Sr2YWO6 [P2_1/c]
functional: ML-r2SCAN+U
predicted band gap: 1.17 eV